Estimated by a model fitted to DFT

{"formula": "beta-Ga2O3", "sg": "C2/m", "case": "Mo_Ga-Fe_i pair", "xc": "surrogate HSE06", "remark": "shallow levels aren't counted", "thermodynamic charge transition level (+3/+2) from the valence band [eV]": 1.75}
{"formula": "HfZrO4", "sg": "Pc", "case": "substitutional N on the O site in the first coordination shell of the C_i defect, an ordered alloy", "xc": "ML-HSE06", "binding energy (positive if they attract) (N_O(-1) + C_i(0) → N_O–C_i(-1)) [eV]": 0.87}
{"formula": "bixbyite In2O3", "case": "interstitial Co next to interstitial Mn", "xc": "ML-estimated HSE06", "binding energy, neutral complex from neutral partners [eV]": 0.3}
{"formula": "wurtzite GaN", "case": "Sr on Ga's site next to Ti on Ga's site", "xc": "surrogate HSE06", "defect-pair binding energy for Sr_Ga(-1) + Ti_Ga(+1) → Sr_Ga–Ti_Ga(0) [eV]": 0.75}